- silver diphosphide (P21/c), V_Ag[0] defect, μ_Ag at the Ag-rich limit: ML-r2SCAN defect formation energy 0.6 eV
- Am2PdO4 (Cmce), neutral O vacancy, O-rich: ML-r2SCAN defect formation energy 3.1 eV
- Li2RhIr (P-6m2), V_Rh[0] defect, μ_Rh at the Rh-rich limit: ML-r2SCAN+rVV10 defect formation energy 1.6 eV
- Ca3Si2B6O16 (P-1), neutral Ca vacancy, Ca-rich: ML-r2SCAN defect formation energy 11.0 eV
- YScNb8B4C7 (Cm), V_B[0] defect, μ_B at the B-rich limit: ML-r2SCAN defect formation energy 1.6 eV
- Hg2OS (P-4m2), neutral O vacancy, O-rich: ML-r2SCAN+rVV10 defect formation energy 1.1 eV
- ReRh3 (P63/mmc), V_Rh[0] defect, μ_Rh at the Rh-rich limit: ML-r2SCAN defect formation energy 2.1 eV
- Nb4Os4FeSb3 (P-43m), V_Nb[0] defect, μ_Nb at the Nb-rich limit: ML-r2SCAN defect formation energy 2.8 eV
- LiLa5Fe4Ge7 (I4/mmm), neutral Fe vacancy, Fe-rich: ML-r2SCAN defect formation energy 0.5 eV
- zinc gallate (P4122), V_Ga[0] defect, μ_Ga at the Ga-rich limit: ML-r2SCAN defect formation energy 9.0 eV
- CaCo7O12 (Im-3), V_O[0] defect, μ_O at the O-rich limit: ML-r2SCAN+U defect formation energy 2.5 eV
- NbAgGe (Pnma), V_Nb[0] defect, μ_Nb at the Nb-rich limit: ML-r2SCAN defect formation energy 1.5 eV
- Na3ErSe3 (P21/m), neutral Se vacancy, Se-rich: ML-r2SCAN defect formation energy 4.7 eV
- Cd2Ga2S5 (C2), V_Cd[0] defect, μ_Cd at the Cd-rich limit: ML-r2SCAN defect formation energy 3.8 eV
- Eu2ZrWO6 (Fm-3m), V_O[0] defect, μ_O at the O-rich limit: ML-r2SCAN defect formation energy 6.3 eV
- FeGa2Sn (Pccn), V_Fe[0] defect, μ_Fe at the Fe-rich limit: ML-r2SCAN defect formation energy 0.8 eV
- Sr4Ca6Mg2Si15N28 (Pmn21), V_Ca[0] defect, μ_Ca at the Ca-rich limit: ML-r2SCAN defect formation energy 6.3 eV
- GaNbF6 (I4/mmm), V_F[0] defect, μ_F at the F-rich limit: ML-r2SCAN+U defect formation energy 5.1 eV
- Ca2AgO2Cl (R-3m), V_O[0] defect, μ_O at the O-rich limit: ML-r2SCAN defect formation energy 4.4 eV
- RbV(HTaO3)2 (Cmc21), Vac_O[0] defect, μ_O at the O-rich limit: ML-r2SCAN+U defect formation energy 5.8 eV
- BaBeSi (P4/nmm), V_Ba[0] defect, μ_Ba at the Ba-rich limit: ML-r2SCAN defect formation energy 2.3 eV
- Ca9Cu2Zn4O14 (C2/m), neutral Zn vacancy, Zn-rich: ML-r2SCAN defect formation energy 4.1 eV
- Nd6IrO12 (R-3), V_Nd[0] defect, μ_Nd at the Nd-rich limit: ML-r2SCAN defect formation energy 12.2 eV
- Sr3Sc2O6 (I4/mmm), V_O[0] defect, μ_O at the O-rich limit: ML-r2SCAN defect formation energy 6.2 eV